- CaHf2MgO6 (R-3, no. 148): ML-r²SCAN electron polaron mass 5 m_0
- GaO6ScSe (P-31c, no. 163): ML-r²SCAN electron polaron mass 1.7 m_0
- AgBaLaSeTe2 (Cmcm, no. 63): ML-r²SCAN+rVV10 and r²SCAN electron polaron mass 0.7 m_0
- Ge2SeS2 (Cc): ML-r²SCAN+rVV10 and r²SCAN electron polaron mass 1.4 m_0